Output of a DFT surrogate (not first-principles results):

Q: What does ML-r²SCAN give for BaNd2Mg6Nb4O21 (C2)?
A: The CB1–CB2 separation is 0.05 eV.

Task: estimate the ML-r²SCAN result for BaSn3Al4 (P4/mmm).
Answer: ratio of absorption cross-section to particle volume for a small sphere suspended in water at wavelengths of 400 to 700 nm 9.5 μm²/μm³